{"formula": "HfNi2O6", "sg": "Pbcn", "xc": "ML-r2SCANh", "lead of parallel spins over the best other order [meV per magnetic atom]": -2}
{"formula": "BeFeSbO6", "sg": "P-31c", "xc": "ML-r2SCAN+U", "distance to the next valence band of its spin [eV]": 0.006}